compound, symmetry, system, functional, remark, (-1/0) thermodynamic transition level above the valence band edge [eV]
Sr5GeBi2, Pnma, Bi vacancy, ML-DD-RSH-CAM, further charges may be stable, 1.08
RhBiSe, "P2_13, no. 198", N substitutional on Se (NSe), ML-HSE06, further charges may be stable, 0.55